At the ML-r²SCAN level, Ir at infinite dilution in Ca (space group Im-3m) shows an E_sol relative to the pure solute element of -0.16 eV. At the ML-r2SCAN+U level, Ba2CuIr3O12 (space group P-1) shows a formation enthalpy of -1.34 eV atom⁻¹.